Be and O on each other's sites in BePtO3 (R-3c) (charge: 0) was studied in ML-DFT-r2SCAN, where its energy to exchange two nearby atoms equals 8.87 eV.
Within ML-DFT-r2SCAN, the B_La + La_B antisite pair in La3BSb (Pm-3m) (charge: 0) is found to have an energy to exchange two nearby atoms of 5.38 eV.